A fitted model's guesses.

When Te on Se's site in Ge4Se9 in Pca21 (in the growth that favours it most) is calculated with ML-r2SCAN+rVV10 with HSE06 band edges (remark: further charges may be stable), the formation energy with the Fermi level at midgap is 0.36 eV.

We ran ML-r2SCAN+rVV10 on W35Sb35Se30 glass (remark: a learned potential made the glass) and found that its mass density is 8.80 g/cm³.

When SrTcH9 in P63/mmc is calculated with ML-DFT-r2SCAN, the average electron effective mass is 1.16 m_0.

We ran ML-r2SCAN with HSE06 band edges on Sc3CoC4 on InAlP2(001) (remark: this method failed a lab check) and found that its n-type barrier height is 0.84 eV.

When the (-112) surface of C18H26N4NiO4 in P-1 is calculated with ML-DFT-r2SCAN, the ionization potential (IP) is 4.54 eV.

We ran ML-r2SCAN+rVV10 on Ge28Te45S27 glass (remark: a learned potential made the glass) and found that its E-modulus is 19.7 GPa.

When MoIr in contact with InAlAs2(001) is calculated with ML-r2SCAN with HSE06 band edges (remark: this method failed a lab check), the n-type barrier height is 0.62 eV.

We ran ML-r2SCAN+rVV10 on the (-1 1 2) face of C4H14F2N2O10P2Re2 in P-1 (from the bulk band edges) and found that its ionization potential (IP) is 6.29 eV.

We ran ML-DFT-r2SCAN on the (01-12) surface of CaLa2C in P-3m1 and found that its surface energy is 0.57 J m-2.

When the (100) surface of Ti6AlC4 in Pmma is calculated with ML-DFT-r2SCAN, the r2SCAN-calculated adsorption energy E_ads for OOH is 1.46 eV.

We ran ML-DFT-r2SCAN on W2Cd2SrBa3O12 in P1 (at 300 K) and found that its phonon thermal conductivity of the isotopically pure crystal is 1.40 W/(m K).

We ran ML-DFT-r2SCAN on 81SiO2-19Y2O3 glass (mol%) (remark: a learned potential made the glass) and found that its formation energy E_f is -3.19 eV/atom.

We ran ML-DFT-r2SCAN on a neutral vacancy on the Bi sublattice (V_Bi) in BiAsS3 in Pna21 (Bi-rich) and found that its formation enthalpy is 2.47 eV.

We ran ML-r2SCAN+rVV10 on Cs2Pt3USe6 in Fmmm and found that its average electron effective mass is 1.91 m_0.

When CsLiPuO3F·H2O in P21/c is calculated with ML-DFT-HSE06, the estimated bandgap is 3.78 eV.

We ran ML-DFT-r2SCAN on Au8In2Mg2Y3Sr3 in P-3m1 and found that its formation enthalpy is -0.75 eV/atom.

We ran ML-DFT-r2SCAN on Ba5LaSi6 in Cm and found that its electrical resistivity at 300 K is 161 μΩ-cm.

We ran ML-DFT-r2SCAN on Au3Sc2P4 in P1 and found that its electrical resistivity at 300 K is 68 μΩ-cm.

We ran ML-r2SCAN+rVV10 with HSE06 band edges on the ZrSiS/monolayer h-BN contact (remark: this method failed a lab check) and found that its n-type barrier height is 3.70 eV.

When RhPt6Zn46YCa7 in P2 is calculated with ML-DFT-r2SCAN, the ħω_p is 3.41 eV.

When the rhombohedral perovskite-type LaAlO3(10−10)/Sb(0001) interface is calculated with ML-r2SCAN+rVV10 with HSE06 band edges, the n-type barrier height is 2.23 eV.

We ran ML-RPBE on the (1 0 0) face of Sn5Nb in Pmma and found that its DFT-RPBE adsorption energy E_ads of Cl is -0.80 eV.

We ran ML-DFT-r2SCAN on CuPtMn in Pmmn and found that its ħω_p is 4.08 eV.

We ran ML-LAK on rhombohedral sodium niobate in R3c and found that its estimated bandgap is 3.88 eV.

When a vacancy on the Al sublattice (V_Al) in W2AlTlO8 in P-3m1 (in the growth that favours it most) is calculated with ML-r2SCAN with HSE06 band edges (remark: further charges may be stable), the formation energy with the Fermi level at midgap is 2.81 eV.

When a F dopant on an O site (F_O) in ordered Cd0.5Zn0.5O in Pna21 is calculated with ML-DFT-HSE06 (remark: further charges may be stable), the trap level E_t − E_v (+/0) is 1.59 eV.

We ran ML-DFT-r2SCAN on the (1 0 -1) face of Fe4CrGe6 in C2 and found that its electron work function is 4.52 eV.

We ran ML-r2SCAN+rVV10 on 71.6SiO2-23.2SrO-5.3B2O3 glass (mol%) (remark: a learned potential made the glass) and found that its mass density is 2.81 g/cm³.

We ran ML-DFT-r2SCAN on amorphous Fe67Ga15B18 (remark: a learned potential made the glass) and found that its mass density is 7.42 g/cm³.

We ran ML-r2SCAN+rVV10 on Hf2H5N3O4Se2 in P212121 and found that its formation enthalpy is -1.49 eV/atom.

We ran ML-r2SCAN+rVV10 on Ba3GeO in Pbcm and found that its formation enthalpy is -1.54 eV/atom.

We ran ML-HSE06 + SOC on an In0.3125Ga0.6875As0.375Sb0.625/AlSb0.5625As0.4375 heterostructure on InP(001) (remark: this method failed a lab check) and found that its CBO (AlAs0.4375Sb0.5625 − In0.3125Ga0.6875As0.375Sb0.625) is 0.46 eV.